Crystal	Space group	Functional	Imaginary part of the dielectric constant at a wavelength of 633 nm
tetragonal Ga1 Mg4 Pt15	P4/mmm	ML-DFT (r2SCAN)	29.0